film of Nb2Se (001) on GaS (0001) / ML-r2SCAN+rVV10 with HSE06 band edges (remark: this method failed a lab check) / n-type barrier height 0.2 eV
amorphous 75HfO2–13.1Ta2O5–11.9La2O3 (mol%) / ML-r2SCAN+rVV10 (remark: a learned potential made the glass) / formation energy relative to the pure elements -3.6 eV/atom
Ir (111) coating on LaAlO3 (11−20) / ML-r2SCAN+rVV10 (remark: this method failed a lab check) / interface separation energy 1.4 J/m2
amorphous 27.4Ga2O3–43.8ZnO–9.6In2O3–19.2SnO2 (mol%) / ML-r2SCAN+rVV10 (remark: a learned potential made the glass) / formation energy relative to the pure elements -1.8 eV/atom
Cu2Ti2TeSeO10 in P2_1, #4, at 300 K / ML-r2SCAN / kL (no isotope scattering) 2.5 W/(m K)
Zn4MgS5 in I-4m2, #119, S_i center, in the growth that favours it most / ML-r2SCAN with HSE06 band edges (remark: further charges may be stable) / ΔHf (EF = E_VBM + Eg/2) 2.0 eV
ZrIr in Pnma / ML-PBEsol / electrical resistivity at 300 K 33 μΩ-cm
Ge0.375Si0.625–Ge0.53125Si0.46875 heterointerface on a (110) GaAs substrate / ML-HSE06 + SOC (remark: this method failed a lab check) / valence band offset Ev(Si0.625Ge0.375) − Ev(Si0.46875Ge0.53125) -0.1 eV
Cd2HgS3 in I-4m2, #119 / ML-HSE06 / estimated bandgap energy 1.5 eV
film of GaV on HfSiO4 / ML-r2SCAN (remark: a learned potential made the glass; this method failed a lab check) / effective work function 4.4 eV
K0.5Ag0.5Nb0.5Sb0.5O3/SrHfO3 on PbHf0.25Sn0.75O3(001) / an ML model of a dielectric-dependent hybrid + SOC (remark: this method failed a lab check) / valence band offset Ev(K0.5Ag0.5Nb0.5Sb0.5O3) − Ev(SrHfO3) 0.5 eV
Pd12Ir4Ni3InLa2C4 in Fmmm, #69 / ML-r2SCAN / estimated bandgap energy 0.0 eV